# Surrogate-model predictions for possibly hypothetical materials

Q: What does ML-r²SCAN give for tetragonal C6 Cl5 Sr1 Zr5 (No. 139)?
A: The formation enthalpy is -1.36 eV atom⁻¹.

Q: What does ML-r2SCAN with HSE06's shift give for a-Ge<sub>27</sub>Hf<sub>5</sub>Se<sub>39</sub>Sb<sub>29</sub> (remark: a learned potential made the glass; this method failed a lab check)?
A: The estimated optical band gap (Tauc) is 0.69 eV.

Q: What does ML-r2SCAN+rVV10 give for cubic Ni1 S4 Ti2 (No. 227)?
A: The direction-averaged coefficient of linear thermal expansion (CLTE) at 300 K is 10.8 ppm/K.

Q: What does ML-r²SCAN give for rhombohedral Al1 Co3 Tb2 (No. 166)?
A: The formation enthalpy is -0.23 eV atom⁻¹.